Estimated by a model fitted to DFT

When a film of GaSe(0001) [P-6m2] on AgAlS2(110) [I-42d] is calculated with ML-estimated r2SCAN+rVV10, the work of separation is 0.22 J/m². We ran ML-estimated r2SCAN+rVV10 on a film of ZrSi2(010) [Cmcm] on TmMg(110) [Pm-3m] and found that its work of separation is 3.22 J/m². We ran ML-estimated r2SCAN+rVV10 on Pm-3m NiAl(111) on Pnnm Ti2Se(100) and found that its work of separation is 3.35 J/m². When a film of Lu2O3(100) [Ia-3] on Rb2PtC2(10-10) [P-3m1] is calculated with ML-estimated r2SCAN+rVV10, the work of separation is 0.61 J/m². We ran ML-estimated r2SCAN+rVV10 on P42/nmc HgI2(001) on Ia-3 Sc2O3(100) and found that its work of separation is 0.8 J/m². We ran ML-estimated r2SCAN+rVV10 on Fm-3m Al(111) on C2/c LaNbO4(010) (remark: this method failed a lab check: work of separation) and found that its work of separation is 0.81 J/m². We ran ML-estimated r2SCAN+rVV10 on a film of InP(110) [F-43m] on PbS(100) [Fm-3m] and found that its work of separation is 0.4 J/m². When P63/m Nb3Se4(10-10) on Fd-3m Ge(111) is calculated with ML-estimated r2SCAN+rVV10 (remark: this method failed a lab check: work of separation), the work of separation is 1.36 J/m².